- amorphous FeCoMoB (atomic ratio Fe:Co:Mo:B = 32:31:8:29): ML-r2SCAN (remark: a learned potential made the glass; the modulus is about 15% above a fully relaxed glass's) Young modulus 202 GPa
- amorphous GaGeTeS (atomic ratio Ga:Ge:Te:S = 11:37:33:19): ML-r2SCAN+rVV10 (remark: a learned potential made the glass) Young modulus 33.1 GPa
- amorphous Si–Zn–In–O (18.6 at.% Si, 16.6 at.% Zn, 4.4 at.% In and 60.4 at.% O): ML-r2SCAN+rVV10 (remark: a learned potential made the glass) Young modulus 78 GPa
- amorphous WSiH (atomic ratio W:Si:H = 29:55:16, mass density 1.851 g cm⁻³): ML-r2SCAN+rVV10 (remark: a learned potential made the glass) Young modulus 108 GPa
- amorphous Si–B–Al–Zr–O–N (23.7 at.% Si, 9.8 at.% B, 2.6 at.% Al, 1.5 at.% Zr, 48.6 at.% O and 13.7 at.% N): ML-r2SCAN+rVV10 (remark: a learned potential made the glass) Young modulus 84 GPa
- amorphous TaSiB (atomic ratio Ta:Si:B = 28:40:32): ML-r2SCAN (remark: a learned potential made the glass; the modulus is about 15% above a fully relaxed glass's) Young modulus 181 GPa
- amorphous Bi–Nb–Si–O (20.2 at.% Bi, 11.1 at.% Nb, 3.5 at.% Si and 65.2 at.% O): ML-r2SCAN+rVV10 (remark: a learned potential made the glass) Young modulus 56 GPa
- amorphous Ti57Lu43 oxide: ML-r2SCAN+rVV10 (remark: a learned potential made the glass) Young modulus 122 GPa